Learned estimates of DFT results (not simulated directly).

Y2Zn15Al2 [R-3m] by ML-r2SCAN meta-GGA → electron-phonon resistivity at 300 K 15.8 μΩ cm
LaYAu₂ [#123] by ML-r2SCAN meta-GGA → electron-phonon resistivity at 300 K 30.4 μΩ cm
CoMg₂Zn [#139] by ML-GGA-PBEsol → electron-phonon resistivity at 300 K 19.9 μΩ cm
Zr₁₀Be₃Nb₃NiGe₁₆ [#38] by ML-r2SCAN meta-GGA → electron-phonon resistivity at 300 K 49 μΩ cm
Lu₃Ge₅ [#55] by ML-r2SCAN meta-GGA → electron-phonon resistivity at 300 K 48 μΩ cm
Th₃AlN [#221] by ML-r2SCAN meta-GGA → electron-phonon resistivity at 300 K 27.6 μΩ cm
Li₁₀Ag₃Bi₁₀Pt₂ [#82] by ML-r2SCAN meta-GGA → electron-phonon resistivity at 300 K 61 μΩ cm
Ni₅Zn [#65] by ML-r2SCAN meta-GGA → electron-phonon resistivity at 300 K 4.9 μΩ cm